Machine-learning estimates, not calculations

We ran ML-HSE on the complex formed by titanium incorporated on the gallium sublattice and titanium incorporated on the gallium sublattice in monoclinic Ga₂O₃ (remark: shallow levels aren't counted) and found that its transition level ε(+/2+) measured from the VBM is 3.11 eV.